Machine-learning estimates for possibly hypothetical materials.

With an ML model of the study of adsorption in HSE06+D4 (starting from r2SCAN's structures), we obtain for a (010)-oriented surface of ordered CdSn₀.₅Si₀.₅N₂ (Pmn2₁, No. 31) an adsorption energy of CO by HSE06+D4 of -0.91 eV. Calculations on the (21-31) surface of Sc2Ta6ZnRuC4 (R3m) with ML-RPBE yield an adsorption energy of S by RPBE of -3.17 eV. Calculations on a (103̄)-oriented surface of YFeAl₄ (P2₁/m, No. 11) with an ML model of the study of adsorption in HSE06+D4 (starting from r2SCAN's structures) yield an adsorption energy of CH3 by HSE06+D4 of -0.05 eV. Calculations on a (112̄1)-oriented surface of Li₂TeSn (P3m1, No. 156) with an ML model of the study of adsorption in HSE06+D4 (starting from r2SCAN's structures) yield an adsorption energy of H2O by HSE06+D4 of -0.86 eV. Calculations on a (110)-oriented surface of ZrAu₂Al₂ (F4̄3m, No. 216) with ML-RPBE yield an adsorption energy of H by RPBE of -0.37 eV. With ML-BEEF-vdW, on RPBE's structures, we obtain for a (101̄7)-oriented surface of Ni₃Pt₂ (R3̄m, No. 166) an adsorption energy of H by BEEF-vdW of -0.36 eV. With ML-RPBE, we obtain for the (10-14) surface of Cu3RuS8 (R-3) an adsorption energy of O by RPBE of 1.45 eV. With ML-RPBE, we obtain for a (100)-oriented surface of TbYFe₆As₄ (I4₁/amd, No. 141) an adsorption energy of Cl by RPBE of -1.96 eV. With ML-RPBE, we obtain for a (100)-oriented surface of Mg₂Th₆N₇ (Fm3̄m, No. 225) an adsorption energy of N by RPBE of -1.30 eV. Calculations on a (110)-oriented surface of FeRh₄Ga₃ (Im3̄m, No. 229) with ML-RPBE yield an adsorption energy of H by RPBE of -0.39 eV. Calculations on a (311̄)-oriented surface of Hf₈Cu₉Ir₁₆Rh₂₇ (C2/m, No. 12) with ML-DFT (r2SCAN) yield an adsorption energy of H by r2SCAN of -0.89 eV. Calculations on the (011) surface of TcAs (Pnma) with ML-DFT (r2SCAN) yield an adsorption energy of OH by r2SCAN of -0.45 eV.